Machine-learning estimates, not calculations

We ran ML-r2SCAN on Ru_i in charge state +2 in MoS2 (P63/mmc) (bulk 2H) and found that its migration barrier is 1.32 eV.

We ran ML-predicted HSE06 on Ti(i) in charge state +4 in Cu2O (Pn-3m) (cuprite) and found that its rate-limiting migration barrier is 0.89 eV.

We ran estimated r2SCAN on Ag atom at an interstitial site carrying total charge 0 in Al2O3 (R-3c) (corundum) and found that its migration barrier is 1.36 eV.

When Mn on interstitial sites with charge +1 in GaP (zinc-blende) is calculated with surrogate r2SCAN, the migration enthalpy is 0.61 eV.

We ran ML-r2SCAN on Sb_Ca with a neighbouring V_Ca [+1] in fluorite CaF2 and found that its migration barrier is 2.72 eV.

When Ni in interstitial configuration with charge +1 in HfO2 (polar orthorhombic) is calculated with ML-r2SCAN, the hopping barrier for long-range diffusion is 1.67 eV.

We ran ML-predicted r2SCAN on Mn migration by the vacancy mechanism in Ge (Fd-3m) (diamond-cubic, on Ge's site, paired with a vacancy of Ge, charge +1) and found that its diffusion barrier is 1.1 eV.

When In on interstitial sites [+3] in rhombohedral LaAlO3 is calculated with ML-estimated r2SCAN, the activation energy for migration is 1.22 eV.

We ran ML-estimated r2SCAN on F migration by the vacancy mechanism in CdTe (F-43m) (zinc-blende, on Te's site, paired with a vacancy of Te, charge +3) and found that its migration barrier is 1.16 eV.

When diffusing Ru interstitials carrying total charge +3 in BeO (P63mc) (wurtzite) is calculated with ML-predicted HSE06, the long-range migration barrier is 2.43 eV.

When interstitial S, q = -2 in garnet Y3Al5O12 is calculated with ML-predicted r2SCAN, the migration barrier is 1.2 eV.

When the 0 state of the Al_C-V_C pair in diamond is calculated with surrogate HSE06, the migration enthalpy is 8.51 eV.